Machine-learning estimates, not calculations

orthorhombic Pd3B(001) covered by fcc Al(100) by ML-predicted r2SCAN+rVV10 => work of separation 3.34 J/m²
rhombohedral CaCN2(01-12) covered by perovskite GdGaO3(100) by ML-predicted r2SCAN+rVV10 => work of separation 1.5 J/m²